A fitted model's guesses (not calculations).

We ran ML-HSE06 + SOC on an InGaAs (In fraction 0.4375)/SiGe (Ge fraction 0.875) heterostructure (substrate: InP(110)) (remark: this method failed a lab check) and found that its conduction band step from In<sub>0.4375</sub>Ga<sub>0.5625</sub>As to Si<sub>0.125</sub>Ge<sub>0.875</sub> is 0.0 eV.
We ran ML-HSE06 + SOC on an InPSb (Sb fraction 0.125)/InAs heterostructure (substrate: InP(001)) (remark: this method failed a lab check) and found that its conduction band step from InP<sub>0.875</sub>Sb<sub>0.125</sub> to InAs is -0.4 eV.
We ran ML-HSE06 + SOC on a HgZnTe (Hg fraction 0.4375)/Cd<sub>0.6875</sub>Mg<sub>0.3125</sub>S<sub>0.25</sub>Te<sub>0.75</sub> heterostructure (substrate: Zn<sub>0.3125</sub>Mg<sub>0.6875</sub>Te(110)) (remark: this method failed a lab check) and found that its conduction band step from Hg<sub>0.4375</sub>Zn<sub>0.5625</sub>Te to Cd<sub>0.6875</sub>Mg<sub>0.3125</sub>S<sub>0.25</sub>Te<sub>0.75</sub> is 0.3 eV.
When a SiGe (Ge fraction 0.90625)/SiGe (Ge fraction 0.25) heterostructure (substrate: Ge(001)) is calculated with ML-HSE06 + SOC (remark: this method failed a lab check), the conduction band step from Si<sub>0.09375</sub>Ge<sub>0.90625</sub> to Si<sub>0.75</sub>Ge<sub>0.25</sub> is -0.6 eV.
When an AlGaAs (Al fraction 0.5625)/Al<sub>0.9375</sub>Ga<sub>0.0625</sub>As<sub>0.9375</sub>Sb<sub>0.0625</sub> heterostructure (substrate: GaAs(110)) is calculated with ML-HSE06 + SOC (remark: this method failed a lab check), the conduction band step from Al<sub>0.5625</sub>Ga<sub>0.4375</sub>As to Al<sub>0.9375</sub>Ga<sub>0.0625</sub>As<sub>0.9375</sub>Sb<sub>0.0625</sub> is -0.3 eV.
We ran ML-HSE06 + SOC on In0.5Al0.375Ga0.125As/In0.375Al0.625As on GaSb(001) (remark: this method failed a lab check) and found that its conduction band step from In<sub>0.5</sub>Al<sub>0.375</sub>Ga<sub>0.125</sub>As to In<sub>0.375</sub>Al<sub>0.625</sub>As is 0.3 eV.
We ran ML-HSE06 + SOC on an In<sub>0.375</sub>Al<sub>0.625</sub>As<sub>0.375</sub>Sb<sub>0.625</sub>/GaAsSb (Sb fraction 0.4375) heterostructure (substrate: AlAs<sub>0.6875</sub>Sb<sub>0.3125</sub>(001)) (remark: this method failed a lab check) and found that its conduction band step from In<sub>0.375</sub>Al<sub>0.625</sub>As<sub>0.375</sub>Sb<sub>0.625</sub> to GaAs<sub>0.5625</sub>Sb<sub>0.4375</sub> is -0.4 eV.
When an In<sub>0.875</sub>Ga<sub>0.125</sub>As<sub>0.25</sub>P<sub>0.75</sub>/CdMgS (Cd fraction 0.625) heterostructure (substrate: Ge(110)) is calculated with ML-HSE06 + SOC (remark: this method failed a lab check), the conduction band step from In<sub>0.875</sub>Ga<sub>0.125</sub>As<sub>0.25</sub>P<sub>0.75</sub> to Cd<sub>0.625</sub>Mg<sub>0.375</sub>S is 0.0 eV.
We ran ML-HSE06 + SOC on Si0.9375Ge0.0625/Si on GaAs(110) (remark: this method failed a lab check) and found that its conduction band step from Si<sub>0.9375</sub>Ge<sub>0.0625</sub> to Si is 0.0 eV.
When a HgZnTe (Hg fraction 0.375)/MgTe heterostructure (substrate: GaSb(001)) is calculated with ML-HSE06 + SOC (remark: this method failed a lab check), the conduction band step from Hg<sub>0.375</sub>Zn<sub>0.625</sub>Te to MgTe is 1.0 eV.
We ran ML-HSE06 + SOC on In0.8125Ga0.1875As/In0.5625Al0.4375As on GaAs(001) (remark: this method failed a lab check) and found that its conduction band step from In<sub>0.8125</sub>Ga<sub>0.1875</sub>As to In<sub>0.5625</sub>Al<sub>0.4375</sub>As is 0.6 eV.
We ran ML-HSE06 + SOC on a SiGe (Ge fraction 0.75)/GeSn (Sn fraction 0.125) heterostructure (substrate: Si<sub>0.65625</sub>Ge<sub>0.34375</sub>(001)) (remark: this method failed a lab check) and found that its conduction band step from Si<sub>0.25</sub>Ge<sub>0.75</sub> to Ge<sub>0.875</sub>Sn<sub>0.125</sub> is 0.0 eV.